| compound | space group | case | method | remark | result |
|---|---|---|---|---|---|
| MgCoSb6 | Pmmm, orthorhombic | - | ML-r2SCAN, quasi-harmonic to first order | - | mean linear thermal expansion at 300 K by r2SCAN 13 10⁻⁶/K |
| In5O6 | P-6m2, hexagonal | (0001) slab | ML-DFT (r2SCAN) | - | surface energy 0.4 J/m² |
| Ti2Ga3 contact to 4H-SiC (0001) | - | - | ML-DFT (r2SCAN) | - | interface energy 1.6 J/m² |
| MnPaNpO6 | C2/c, monoclinic | - | ML-r2SCAN+U | without LO-TO splitting | highest zone-center phonon frequency 678 cm⁻¹ |
| InxGa1−xN (x = 0.0625)/AlxGa1−xN (x = 0.5) heterojunction, pseudomorphic on Al0.1875Ga0.8125N(10−10) | - | - | ML-HSE06 + spin-orbit coupling | this method failed a lab check | hole barrier from the first layer into the second 0.4 eV |
| NAs | Pnma | - | ML-hybrid DFT (HSE06) | - | predicted band gap 2.1 eV |
| RbBaSbO4 | Pnma, orthorhombic | temp. 300 K | ML-r2SCAN+U | - | isotopically pure lattice thermal conductivity 0.9 W/(m K) |
| MgTi2VN4 | P2/c, monoclinic | - | ML-DFT (r2SCAN) | - | shear modulus 187 GPa |
| CaRhPtSi2 | I-4m2, tetragonal | - | ML-PBEsol + spin-orbit coupling | - | resistivity at 300 K 23 μΩ cm |
| cubic CoSi2 (111) on top of rhombohedral RbErO2 (10-14) | - | - | ML-r2SCAN+rVV10 | this method failed a lab check | work of separation 1.1 J/m² |
| InxAl1−xP (x = 0.0625)/AlxGa1−xAs (x = 0.4375) heterojunction, pseudomorphic on GaAs0.875Sb0.125(001) | - | - | ML-HSE06 + spin-orbit coupling | this method failed a lab check | hole barrier from the first layer into the second -0.6 eV |
| MnPd4Cu2Te | C2/m, monoclinic | - | ML-DFT (r2SCAN) | - | formation energy -0.2 eV per atom |
| HfTc2P | Fm-3m, cubic | - | ML-r2SCAN+rVV10 | - | formation energy -0.6 eV per atom |
| WPd4 | I4/m, tetragonal | - | ML-DFT (r2SCAN) | - | resistivity at 300 K 27 μΩ cm |
| C10H12O4 | P-1, triclinic | - | ML-r2SCAN+rVV10 | - | mean electron effective mass 4 electron masses |
| AgZn2InTe4 | I-4 | Te vacancy, in the growth that favours it most | ML-r2SCAN with HSE06 band edges | further charges may be stable | formation energy with Fermi level in mid gap 2.0 eV |
| 1L ZrNCl contacted by In (001) | - | - | ML-r2SCAN+rVV10 with HSE06 band edges | this method failed a lab check | electron barrier 0.2 eV |
| 66.4Al2O3·23HfO2·6.2La2O3·4.4Nb2O5 glass | - | - | ML-r2SCAN with HSE06's shift | a learned potential made the glass; this method failed a lab check | predicted Tauc gap 4.8 eV |
| AlxGa1−xAs (x = 0.4375)/AlAs1−xSbx (x = 0.125) heterojunction, pseudomorphic on ZnS(110) | - | - | ML-HSE06 + spin-orbit coupling | this method failed a lab check | electron barrier from the first layer into the second -0.4 eV |
| RbBaZrTaO6 | P-4m2 | - | ML-HSEsol | - | predicted band gap 4.1 eV |
| GaAs1−xSbx (x = 0.875)/GaP1−xSbx (x = 0.75) heterojunction, pseudomorphic on InP(001) | - | - | ML-HSE06 + spin-orbit coupling | this method failed a lab check | electron barrier from the first layer into the second 0.0 eV |
| La2Y14Te16SeS7 | R-3m, rhombohedral | (01-18) slab | ML-r2SCAN+rVV10 | - | surface energy 0.6 J/m² |
| Cr contact to Si (100) | - | - | ML-r2SCAN with HSE06 band edges | this method failed a lab check | electron barrier 0.5 eV |
| Zr2FeN | P63/mmc | - | ML-DFT (r2SCAN) | without LO-TO splitting | highest zone-center phonon frequency 524 cm⁻¹ |